Surrogate-model predictions

When I migration by the interstitial mechanism in HfO2 (P21/c) (monoclinic, charge -1) is calculated with ML-predicted r2SCAN, the migration barrier is 1.72 eV.

When the Sn–Cu complex ($\mathrm{Sn_{Si}}$–$\mathrm{Cu_{i}}$) in tetragonal ZrSiO$_4$ (zirconium silicate) (I4$_1$/amd) is calculated with estimated HSE06 (remark: shallow levels aren't counted), the ε(+/−) − E$_v$ is 4.94 eV.

We ran ML-HSE06 on the C–Cu complex (CHf–CuHf) in zircon-type hafnium silicate (remark: shallow levels aren't counted) and found that its ε(−/2−) − E$_v$ is 2.26 eV.

We ran ML-estimated HSE06 on the Sr–vacancy complex (SrTi–VTi) in rutile titanium dioxide and found that its complex binding energy for neutral pair from neutral constituents (> 0 is attractive) is -2.26 eV.